Surrogate-model predictions

Fm-3m PaAs(100) on Pm-3m SrHg(111); surrogate r²SCAN+rVV10; work of interfacial separation 1.2 J/m2
Ta2N (11-2-1) (P-31m) grown on TaS2 (0001) (P63/mmc); surrogate r²SCAN+rVV10; work of interfacial separation 2.3 J/m2